# Neural-network predictions for known or invented materials

Calculations on a cubic Ge(111)/trigonal SnSe2(0001) heterostructure with ML-r2SCAN+rVV10 with HSE06 band edges yield a valence offset (film less substrate) of 0.83 eV.

Calculations on a W_Ta center in orthorhombic Pd3Se8Ta2 (space group Pbam) with ML-DD-RSH-CAM (remark: further charges may be stable) yield a transition level above valence band (+1/0) of 0.91 eV.

Calculations on (NO2)Zr2(PO4)F6 (space group I41md) with ML-HSEsol yield an estimated band gap of 4.32 eV.

Calculations on bilayer MnBr3 (group 151) with ML-r2SCAN+rVV10 (remark: this method failed a lab check) yield a work of separation of 0.219 J/m².

With ML-r2SCAN, we obtain for cubic Si15TaZn16 (space group Fm-3m) an estimated band gap of 0.00 eV.

With ML-r2SCAN, we obtain for monoclinic ordered In1.5Ga1.5AsSe3 (space group P2) an electronic permittivity by r2SCAN of 7.98.

Calculations on orthorhombic PSb3Se8 (space group P212121) with ML-HSE06 yield an estimated band gap of 1.68 eV.

Calculations on trigonal ZnGa2S4 (zinc thiogallate) (space group P-3m1) with ML-r2SCAN yield a shear modulus of 19.1 GPa.

Calculations on amorphous Ta45Y30Al25 oxide with ML-r2SCAN with HSE06's shift (remark: a learned potential made the glass; this method failed a lab check) yield an estimated Tauc gap of 4.98 eV.

Calculations on monolayer WSi2N4 in contact with NbS2 with ML-r2SCAN+rVV10 with HSE06 band edges (remark: this method failed a lab check) yield an electron barrier of 2.39 eV.

Calculations on the triclinic Cs4Fe2S5 (001) surface (space group P-1) with ML-r2SCAN yield an ionization potential of 3.22 eV.

With ML-r2SCAN with HSE06's shift, we obtain for ZrBON glass (29.6 at.% Zr, 10.4 at.% B, 30 at.% O and 30 at.% N) (remark: a learned potential made the glass; this method failed a lab check) an estimated Tauc gap of 3.18 eV.